Estimates for ideal, clean interfaces

With estimated r²SCAN+rVV10, we obtain for Pm-3m ScRh3(100) on R-3c LaCuO3(01-12) a work of separation of 6.02 J/m².